Task: estimate the ML-r2SCAN result for Mg<sub>4</sub>RhSn<sub>2</sub> (Cmmm).
Answer: shear-wave speed c<sub>s</sub> 2.52 km s⁻¹